formula	symmetry	theory	result
Hf3Pt2Ga4	C2/m	ML-DFT (r2SCAN)	plasma frequency 3.3 eV
Ba3Pt8In	R3m	ML-DFT (r2SCAN)	plasma frequency 3.3 eV
YMg3Ni	P21/m	ML-r²SCAN+rVV10	plasma frequency 3.6 eV
MnTa3Ni12	P4/mmm	ML-r²SCAN, from the Fermi surface	mean plasma frequency 2.3 eV
Nb3Tl4Cu4Rh3	P2/m	ML-DFT (r2SCAN)	plasma frequency 2.9 eV
monoclinic Ti8Si	#12	ML-DFT (r2SCAN)	plasma frequency 2.0 eV
rhombohedral Al3Ti2Ge	#166	ML-DFT (r2SCAN)	plasma frequency 3.1 eV
triclinic CoY3C4	#2	ML-DFT (r2SCAN)	plasma frequency 1.7 eV
tetragonal Pd2PrP2	#139	ML-DFT (r2SCAN)	plasma frequency 4.4 eV
monoclinic Al4Mo2Cu	#12	ML-DFT (r2SCAN)	plasma frequency 3.7 eV
hexagonal Co3U2Si	#194	ML-DFT (r2SCAN)	plasma frequency 2.8 eV
orthorhombic AlNb2Ta2	#69	ML-DFT (r2SCAN)	plasma frequency 4.3 eV
orthorhombic AlNi8Si2	#71	ML-DFT (r2SCAN)	plasma frequency 3.6 eV
trigonal Ir8Mo3MnMg8Ca4	#164	ML-DFT (r2SCAN)	plasma energy in r2SCAN 2.5 eV
monoclinic PtY4Te2S	#10	ML-r²SCAN+rVV10	plasma frequency 2.6 eV
monoclinic Ga2Cu4Sc3	#12	ML-DFT (r2SCAN)	plasma frequency 4.1 eV
trigonal PtAg8Ga3Ba4	#164	ML-DFT (r2SCAN)	plasma frequency 3.5 eV
cubic Ge6In2CO	#225	ML-DFT (r2SCAN)	plasma frequency 2.2 eV
tetragonal Ti8Th	#139	ML-DFT (r2SCAN)	plasma frequency 3.3 eV
hexagonal Zn6Zr2Hf	#191	ML-DFT (r2SCAN)	plasma frequency 4.1 eV
tetragonal MoCu2Zr2Sb	#122	ML-DFT (r2SCAN)	plasma frequency 2.4 eV
tetragonal Pd2CaAsP	#107	ML-DFT (r2SCAN)	plasma frequency 4.8 eV
Ca2Ag9Sn	R-3m	ML-DFT (r2SCAN)	plasma frequency 4.3 eV
tetragonal Mg2MnCr2Ga	#99	ML-DFT (r2SCAN)	plasma frequency 2.9 eV